# Values estimated by a neural network for known or invented materials (not calculations)

* LaTiVN4 (lanthanum titanium vanadium nitride) (P21/c): ML-r2SCAN static ε_r 26.7
* intermetallic NaZn4Pd2(2 1 1) (P42/mnm): ML-r2SCAN electron work function 3.88 eV
* PbGe3O8(1 3 1) (Cmmm), from the bulk band edges: ML-r2SCAN ionization potential (IP) 7.87 eV
* NaZnPO4 (P21/c), C(O) defect: ML-HSE06 (remark: further charges may be stable) charge-state transition level (0/-) referenced to the VBM 4.12 eV
* MnSc2O2 (manganese scandium oxide) (P21): ML-r2SCAN E_f -2.58 eV/atom
* Li2YScTe4 (P2/m): ML-r2SCAN+rVV10 bulk modulus B_0 38.9 GPa
* amorphous Mg50Al28Ta11Si11 oxide: an ML model of a learned potential density 3.75 g/cm^3
* SrNb2P2Rh2O14(0 1 0) (P-1), from the bulk band edges: ML-HSE06 ionization potential (IP) 6.53 eV
* Fe2SeO6 (P321): ML-r2SCAN, quasi-harmonic to first order r²SCAN orientation-averaged coefficient of linear thermal expansion at room temperature 7.1 ×10⁻⁶ K⁻¹
* amorphous ZnO-SnO2-Al2O3-Ga2O3 (molar ratio 60.3:27.9:6.1:5.6): ML-r2SCAN (remark: a learned potential made the glass) static dielectric constant 13.2
* Sc7RuCl12 (scandium ruthenium chloride) (R-3), neutral Vac(Sc) defect, Sc-rich: ML-r2SCAN+rVV10 energy of formation 1.84 eV
* PuIBrF (Imm2): ML-r2SCAN+rVV10 CBM effective mass 13.5 m0